Estimated by a model fitted to DFT

At the estimated HSE level, a defect pair of the vanadium interstitial and a substitutional C atom in diamond cubic silicon shows a binding energy of the complex (energy released on pairing) for C_Si× + vanadium_i• ⇌ (C_Si-vanadium_i)• of 0.08 eV.

According to estimated HSE, Bi on Si's site next to S on Si's site in 3C-SiC in F-43m has a binding energy of the complex (energy released on pairing) for neutral defects of 0.54 eV.

At the ML-HSE level, As on O's site next to Mg on Hf's site in HfO2 in Pca21 shows a binding energy of the complex (energy released on pairing) for As_O′ + Mg_Hf′′ ⇌ (As_O-Mg_Hf)′′′ of -0.22 eV.